Estimated by a model fitted to DFT

formula  method  ideal work of separation (W_sep) [J m⁻²]
P-4m2 AlInP2(001) [zincblende (100)] on P-3m1 CaMg2Sb2(0001)  ML-predicted r2SCAN+rVV10  1.09